Approximate values from a learned model:

With ML-r2SCAN, we obtain for Ti2Ge3Si [C2221] a bulk modulus of 130 GPa. With ML-r2SCAN, we obtain for an O4PuSrZn(210) slab [P4_122] a γ_surf of 0.94 J m-2. Calculations on Ag8NbO32P7Ti4 [P1] with ML-r²SCANh yield a formation enthalpy of -2.21 eV atom⁻¹. With ML-r2SCAN, we obtain for Ga3LaO3 [Pc] a predicted energy gap of 0.00 eV.